A fitted model's guesses for real and hypothetical materials (not calculations)

crystal	space group	system	functional	remark	result
Ca2In4Pd2Rh	P1	-	ML-r²SCAN	-	shear modulus 25 GPa
a-Si0.95Y0.05O0.79N0.79	-	-	ML-r²SCAN	a learned potential made the glass	static dielectric constant 6.9
a-HfO2–P2O5–Al2O3 (74.2 mol% HfO2, 12.6 mol% P2O5, 13.2 mol% Al2O3)	-	-	ML-r²SCAN+rVV10	a learned potential made the glass	formation energy -3.4 eV/atom
hexagonal ScHS	P-6m2	-	ML-r²SCAN+rVV10	-	shear modulus 92 GPa
tetragonal ScTiS	P4/nmm	-	ML-GGA-PBEsol	-	resistivity at 300 K 37 μΩ cm
Ca17Si2Bi6Te4Se18	R3	-	ML-r²SCAN	-	predicted band gap 0.9 eV
cubic Ti3Co3Si34Ru4	F-43m	-	ML-HSE	-	predicted band gap 0.0 eV
cubic BaSnO3(110)/cubic GaN(110)	-	-	ML-r²SCAN+rVV10 with HSE06 band edges	-	valence offset (film less substrate) -1.7 eV
rhombohedral KNdS2	R-3m	Mg replacing Nd	ML-r²SCAN+rVV10 with HSE06 band edges	further charges may be stable; 4f levels left out	transition level above valence band (+1/0) 0.7 eV
a-Se44As43Te13	-	-	an ML model of a learned potential	-	density 4.5 g/cm³
a-SiO2–Na2O (84.4 mol% SiO2, 15.6 mol% Na2O)	-	-	ML-r²SCAN with HSE06's shift	a learned potential made the glass; this method failed a lab check	predicted Tauc gap 6.2 eV
tetragonal CdZnTe2(001) [zincblende (100)] with a pyrite-type PdSb2(100) overlayer	-	-	ML-r²SCAN+rVV10	this method failed a lab check	work of separation 0.5 J/m²
rhombohedral KNaSb2O6(0001)	R-3	-	ML-r²SCAN	-	ionization potential 5.0 eV
tetragonal K2PtI4	P4/mmm	I hopping between interstitial positions, ion charge: -1, path: the easiest	ML-r²SCAN+rVV10 on a learned potential's paths	-	migration barrier 0.6 eV
junction between In0.3125Al0.3125Ga0.375N and MgxZn1−xO (x = 0.25) on ZnO(0001)	-	-	ML-HSE06 with spin–orbit coupling	this method failed a lab check	electron barrier from the first layer into the second 0.4 eV
orthorhombic PdGe(111) with a cubic CdS(111)A overlayer	-	-	ML-r²SCAN+rVV10	this method failed a lab check	work of separation 1.3 J/m²
hexagonal C(0001)/rhombohedral Bi2Te2Se(0001) Schottky contact	-	-	ML-r²SCAN+rVV10 with HSE06 band edges	this method failed a lab check	electron barrier -0.5 eV
ML ZrNCl in contact with In(001)	-	-	ML-r²SCAN+rVV10	-	unrelaxed work of separation 0.3 J/m²
I4/mmm TiAl3(001) on Pbca PdSe2(001)	-	-	ML-r²SCAN+rVV10 with HSE06 band edges	this method failed a lab check	electron barrier 0.3 eV
HfTiSiN4	P4122	(211) surface	ML-r²SCAN	-	work function 4.7 eV
BP(110)/VPd2 interface	-	-	ML-r²SCAN	-	interface energy 1.2 J/m²
Cs2Zn2GeP2O10	P-6	-	ML-r²SCAN	-	mean electron effective mass 0.5 electron masses
tetragonal FrY(BH4)4	I41/a	-	ML-r²SCAN	-	hole mass 7 m_e
GaN(000-1)/ZrN interface	-	-	ML-r²SCAN	-	interface energy 0.6 J/m²